Approximate values from a learned model for materials that may not exist (not first-principles results).

amorphous Ti0.6Sn0.4O2–GaN interface by ML-r²SCAN with hybrid band edges (remark: a learned potential made the glass; this method failed a lab check) => band offset CBM(insulator) − CBM(semiconductor) 0.36 eV
As4Be7Ge8HgP12 in P1 by ML-HSE06 => formation energy per atom -0.25 eV atom⁻¹
Ca4Cu9Er(0 0 1) in I4/mcm by ML-RPBE => OOH adsorption energy (RPBE) 1.60 eV
AgLaPoS in R-3m by ML-r²SCAN+rVV10 => estimated bandgap energy 1.52 eV
I4/mcm Zr2Ni(110) on P4/nmm BaHfN2(001) by ML-r²SCAN+rVV10 with HSE06 band edges (remark: this method failed a lab check) => barrier height Φ_Bn 0.04 eV
Al7As5Se3 in Pmc21, (110) surface by ML-r²SCAN+rVV10 => surface energy σ 0.77 J m-2
TiSi2 on F-terminated diamond(110) by ML-r2SCAN => interface energy -3.42 J m-2
Ag2CoS3Zn in P6_3/mmc by ML-r²SCAN+rVV10 => formation energy per atom -0.32 eV atom⁻¹
Cl8NpPb2Tl in Pca2_1 by ML-r²SCAN+rVV10 => electron effective mass m* 25.1 m_e
BaO5Tb2Zn(0 1 0) in Pnma by ML-r2SCAN => surface energy σ 1.22 J m-2
film of Ca5Si3 on AlN(0001) by ML-r2SCAN => interface energy 1.52 J m-2
KS2Sb in P-1, Sb-on-S antisite, at the chemical potential limit most favorable to the defect by ML-r²SCAN+rVV10 with HSE06 band edges (remark: further charges may be stable) => formation energy ΔE_f with the Fermi level at the center of the bandgap 1.38 eV
BrF6Fr(01-12) in R-3 by ML-r2SCAN => surface energy σ 0.10 J m-2
manganese(II) sulfide in P4_2/mmc by ML-r2SCAN => direction-averaged coefficient of linear thermal expansion (CLTE) at room temperature 4.0 ppm/K
Ag2Co2Sc in Cmmm by ML-r2SCAN => formation energy per atom -0.06 eV atom⁻¹
CaCu3Fe4O12 in Im-3 by ML-r²SCAN+U => plasma energy ħω_p 1.24 eV